Output of a DFT surrogate for materials that may not exist

molybdenum disulfide (No. 194), Br substituting for S by ML-HSE06 hybrid DFT (remark: further charges may be stable) -> transition level above valence band (+1/0) 1.02 eV
Mo3Mg3Ca4Ba2O18 (No. 1), O vacancy by ML-DD-RSH-CAM (remark: further charges may be stable) -> transition level above valence band (+1/0) 4.54 eV
SrCaSe2 (P4/nmm), La on Ca's site by ML-DD-RSH-CAM (remark: further charges may be stable) -> transition level above valence band (+1/0) 3.47 eV
Hf3SiO8 (No. 121), C substituting for O by ML-HSE06 hybrid DFT (remark: further charges may be stable) -> transition level above valence band (+1/0) 2.91 eV